Learned estimates of DFT results

[ML-r2SCAN] Al2O3-Y2O3-SiO2-Ta2O5 glass (29.1 mol% SiO2, 18.8 mol% Y2O3 and 6.8 mol% Ta2O5, balance Al2O3) (remark: a learned potential made the glass): predicted energy gap including band tails = 4.26 eV
[ML-HSE06] Si0.85Y0.15OxNy glass (N/(N+O) = 0.38) (remark: a learned potential made the glass): predicted energy gap including band tails = 4.50 eV
[ML-r2SCAN] SiO2-La2O3-MgO glass (15.5 mol% MgO and 10.5 mol% La2O3, balance SiO2) (remark: a learned potential made the glass): predicted energy gap including band tails = 4.43 eV
[ML-HSE06] Sr0.55Si0.3Y0.12Ti0.03OxNy glass (N/(N+O) = 0.31) (remark: a learned potential made the glass): predicted energy gap including band tails = 3.23 eV
[ML-r2SCAN] amorphous Si45Al34Ta21 oxide (remark: a learned potential made the glass): predicted energy gap including band tails = 3.79 eV
[ML-r²SCAN+D3] amorphous As24S58Te18 (remark: a learned potential made the glass): predicted energy gap excluding band tails = 1.54 eV
[ML-r2SCAN] Ti0.51Si0.31La0.18OxNy glass (N/(N+O) = 0.33) (remark: a learned potential made the glass): predicted energy gap including band tails = 2.22 eV
[ML-r²SCAN+D3] amorphous Si23As3Te50S24 (remark: a learned potential made the glass): predicted energy gap excluding band tails = 1.46 eV
[ML-r2SCAN] Al0.76Si0.15Mg0.09O1.53 glass (remark: a learned potential made the glass): predicted energy gap including band tails = 4.15 eV
[ML-r2SCAN] amorphous Ta55Si23Y11Ti11 oxynitride with 31% N (remark: a learned potential made the glass): predicted energy gap including band tails = 2.46 eV
[ML-HSE06] amorphous Si53Ta30Ti10Al7 oxide (remark: a learned potential made the glass): predicted energy gap including band tails = 4.74 eV
[ML-HSE06] Si0.81Sc0.15Al0.04O1.905 glass (remark: a learned potential made the glass): predicted energy gap including band tails = 5.85 eV